At the ML-DFT (r2SCAN) level, Ti3Au on 6H-SiC(000-1) shows an interfacial energy γ of 1.2 J m-2.
According to ML-r2SCAN+rVV10, quasi-harmonic to first order, Ag2InAlTe4 (P4bm) has a r²SCAN orientation-averaged coefficient of linear thermal expansion at 300 K of 6 10⁻⁶/K.